According to ML-r2SCAN+U, SrMg14CoO16 (Pmmm) has a hole mass of 8.7 m_e.
According to ML-HSE06+D3, La3Mg3AsRu6Se21 (P4) has an estimated band gap of 1.12 eV.
According to ML-DFT (r2SCAN), Zr$_{0.21}$S$_{0.79}$ glass (remark: a learned potential made the glass) has a static dielectric constant of 11.7.
According to ML-r2SCAN+rVV10, monoclinic Si$_{2}$O$_{3}$Te (P2$_{1}$) has an estimated band gap of 3.14 eV.
At the ML-DFT (PBEsol) level, PtCo4 (I4/m) shows a resistivity at 300 K of 3.71 μΩ cm.
According to ML-DFT (r2SCAN), triclinic Sr$_{3}$BeGe$_{5}$O$_{14}$ (P$\bar{1}$) has a mean linear thermal expansion at 300 K of 7.6 ppm/K.
According to ML-DFT (r2SCAN), orthorhombic Ti$_{2}$Pd$_{3}$Ir$_{3}$ intermetallic (Pmmm) has a shear modulus of 131 GPa.
At the ML-DFT (r2SCAN) level, Cu2InAlS4 (I-4) shows a formation energy of -0.80 eV per atom.